Estimates for ideal, clean interfaces

ML-r2SCAN+rVV10 predicts that rhombohedral CrGeTe$_{3}$(0001)/cubic CaF$_{2}$(111) has an interfacial work of separation of 0.3 J/m².
ML-r2SCAN+rVV10 predicts that P212121 KAs(001) on C2/m CuNbO3(110) has an interfacial work of separation of 0.9 J/m².
ML-r2SCAN+rVV10 gives hexagonal NbAu$_{2}$(11$\bar{2}$0)/tetragonal BaNb$_{7}$O$_{9}$(001) an interfacial work of separation of 1.8 J/m².
ML-r2SCAN+rVV10 gives Fm-3m NbC(100) on R-3m HgIn(01-12) an interfacial work of separation of 1.1 J/m².
ML-r2SCAN+rVV10 predicts that Pt(111) in contact with Ni$_{2}$B(112) (remark: this method has passed no lab check, and failed one on pairs that react) has an interfacial work of separation of 4.1 J/m².
ML-r2SCAN+rVV10 gives rhombohedral Y$_{2}$C(0001)/InSe(0001) [P$\bar{6}$m2] (remark: this method failed a lab check: work of separation) an interfacial work of separation of 1.9 J/m².
ML-r2SCAN+rVV10 predicts that TiSi$_{2}$(001) [Cmcm]/monoclinic HfO$_{2}$(10$\bar{1}$) (remark: this method failed a lab check: work of separation) has an interfacial work of separation of 1.3 J/m².
ML-r2SCAN+rVV10 predicts that monoclinic Ga$_{4}$GeO$_{8}$(20$\bar{1}$)/rhombohedral RbLaSe$_{2}$(0001) has an interfacial work of separation of 0.5 J/m².
ML-r2SCAN+rVV10 gives orthorhombic Na$_{2}$PtO$_{2}$(011)/tetragonal Ag$_{4}$SiO$_{4}$(110) an interfacial work of separation of 1.5 J/m².
ML-r2SCAN+rVV10 predicts that hexagonal CrSb(0001)/rhombohedral Ga$_{2}$O$_{3}$(0001) (remark: this method failed a lab check: work of separation) has an interfacial work of separation of 1.5 J/m².
ML-r2SCAN+rVV10 gives Ti(0001) in contact with Ta-terminated tungsten carbide-type TaN(10$\bar{1}$1) (remark: this method has passed no lab check, and failed one on pairs that react) an interfacial work of separation of 4.6 J/m².
ML-r2SCAN+rVV10 predicts that hexagonal Zr(10$\bar{1}$0)/cubic MgPd(110) has an interfacial work of separation of 2.8 J/m².